These calculated values have been blurred a little, so none is exact

Task: estimate the approximate hybrid DFT (HSE06) result for the complex formed by a substitutional F impurity at the O site and a substitutional S impurity at the O site in α-quartz O$_2$Si (P3$_2$21) (remark: the host may rearrange around F_O–S_O(+2)).
Answer: pair binding energy for F$_{O}^{+}$ + S$_{O}^{+}$ ⇌ (F$_{O}$–S$_{O}$)$^{2+}$ (positive = bound) -0.47 eV

Q: What does approximate hybrid DFT (HSE06) give for the complex formed by a substitutional B impurity at the Ga site and a substitutional Zn impurity at the Ga site in GaN?
A: The pair binding energy for Fermi energy at the conduction band edge (positive = bound) is 0.45 eV.

Q: What does approximate hybrid DFT (HSE06) give for Sc on Si's site next to a vacancy of Si in 4H-SiC (P63mc) (remark: Sc_Si–v_Si(-1) can rearrange into a lower defect; Sc_Si–v_Si can rearrange into a lower defect; v_Si can rearrange into a lower defect)?
A: The pair binding energy for Sc$_{Si}^{-}$ + V$_{Si}^{0}$ ⇌ (Sc$_{Si}$–V$_{Si}$)$^{-}$ (positive = bound) is -0.23 eV.

Q: What does approximate hybrid DFT (HSE06) give for the complex formed by a substitutional Cu impurity at the Ga site and a vacancy on the As sublattice in AsGa (remark: v_As can rearrange into a lower defect)?
A: The pair binding energy for Cu$_{Ga}^{2-}$ + V$_{As}^{+}$ ⇌ (Cu$_{Ga}$–V$_{As}$)$^{-}$ (positive = bound) is 1.27 eV.

Q: What does approximate hybrid DFT (HSE06) give for the complex formed by a substitutional Ti impurity at the Hf site and the H interstitial in monoclinic HfO$_2$ (P2$_1$/c)?
A: The pair binding energy for Ti$_{Hf}^{0}$ + H$_{i}^{+}$ ⇌ (Ti$_{Hf}$–H$_{i}$)$^{+}$ (positive = bound) is 0.56 eV.

Task: estimate the approximate hybrid DFT (HSE06) result for a substitutional N impurity at the O site in tetragonal HfO$_4$Si (I4$_1$/amd).
Answer: (0/-) charge transition level above the VBM 2.42 eV

Q: What does approximate DFT (r2SCAN) give for Au$_{i}$ migration in bixbyite In$_2$O$_3$ (q = +1)?
A: The E$_{mig}$ for 3D diffusion is 1.03 eV.

Task: estimate the approximate hybrid DFT (HSE06) result for the complex formed by a substitutional Au impurity and a substitutional Sn impurity in Si.
Answer: pair binding energy for neutral defects (positive = bound) 0.53 eV

Task: estimate the approximate hybrid DFT (HSE06) result for the complex formed by a substitutional B impurity at the Si site and a vacancy on the Si sublattice in zincblende GeSi (atomically ordered alloy) (remark: B_Si–v_Si can rearrange into a lower defect; B_Si(-1) can rearrange into a lower defect).
Answer: pair binding energy for B$_{Si}^{-}$ + V$_{Si}^{+}$ ⇌ (B$_{Si}$–V$_{Si}$)$^{0}$ (positive = bound) 0.54 eV

Task: estimate the approximate hybrid DFT (HSE06) result for the complex formed by a substitutional Hf impurity at the Al site and a substitutional Y impurity at the Al site in α-Al$_2$O$_3$ (R-3c) (remark: some electrons of Hf_Al–Y_Al(-2) may be the host's own; some electrons of Hf_Al–Y_Al(-3) may be the host's own).
Answer: (2-/3-) charge transition level above the VBM 7.85 eV

Q: What does approximate hybrid DFT (HSE06) give for Mg on Zr's site next to Sc on Zr's site in monoclinic ZrO2 (P21/c)?
A: The (-/3-) charge transition level above the VBM is 1.29 eV.

Task: estimate the approximate hybrid DFT (HSE06) result for P$_{i}$ migration in bixbyite O$_3$Sc$_2$ (q = -1).
Answer: E$_{mig}$ for 3D diffusion 1.13 eV

Q: What does approximate DFT (r2SCAN) give for C$_{i}$ migration in β-Ga$_2$O$_3$ (q = 0)?
A: The E$_{mig}$ along [0 1 0] is 1.44 eV.

Task: estimate the approximate hybrid DFT (HSE06) result for the complex formed by a substitutional Ag impurity at the Zn site and a substitutional Cl impurity at the O site in OZn.
Answer: pair binding energy for Ag$_{Zn}^{0}$ + Cl$_{O}^{+}$ ⇌ (Ag$_{Zn}$–Cl$_{O}$)$^{+}$ (positive = bound) 0.36 eV

Task: estimate the approximate hybrid DFT (HSE06) result for the complex formed by a substitutional Al impurity at the Ti site and a substitutional F impurity at the O site in tetragonal O$_3$SrTi (remark: sensitive to the host's soft mode; the perfect host can distort, which the reference lacks).
Answer: pair binding energy for Al$_{Ti}^{0}$ + F$_{O}^{+}$ ⇌ (Al$_{Ti}$–F$_{O}$)$^{+}$ (positive = bound) 0.06 eV

Task: estimate the approximate hybrid DFT (HSE06) result for the complex formed by a Ga antisite on the Zn site and the H interstitial in monoclinic GaInO$_4$Zn (P2/m) (atomically ordered alloy).
Answer: pair binding energy for Fermi energy at the valence band edge (positive = bound) -0.22 eV

Task: estimate the approximate hybrid DFT (HSE06) result for a vacancy of O next to a vacancy of Zr in HfZrO4 (Pc) (an ordered alloy) (remark: the host may rearrange around v_O–v_Zr(+1); the host may rearrange around v_O–v_Zr(0)).
Answer: (+/0) charge transition level above the VBM 1.07 eV

Task: estimate the approximate DFT (r2SCAN) result for Pd$_{i}$ migration in wurtzite BeO (q = 0).
Answer: migration barrier in the (0 0 1) plane 0.61 eV

Task: estimate the approximate DFT (r2SCAN) result for Ag$_{i}$ migration in fluorite-type CaF$_2$ (q = +1) (remark: r2SCAN's barrier changed by -0.33 eV from the smaller supercell to the larger, so it may not be converged in the cell's size).
Answer: E$_{mig}$ for 3D diffusion 2.57 eV